The (11-20) surface of MnCo4Al5 (R-3m) was studied in ML-r²SCAN, where its specific surface energy equals 2.08 J m⁻². a (113)-oriented PaSc₅Si surface (P4/mmm) was studied in ML-r²SCAN, where its workfunction equals 3.38 eV.